Surrogate-model predictions

According to ML-HSE06, As on N's site next to Ca on Al's site in wurtzite AlN in P63mc (remark: shallow levels aren't counted) has a transition level below conduction band (0/-1) of 3.26 eV.

According to ML-HSE06, the Mn-F pair (Mn_i–F_i) in cubic Sc2O3 (remark: shallow levels aren't counted) has a transition level below conduction band (+1/0) of 2.58 eV.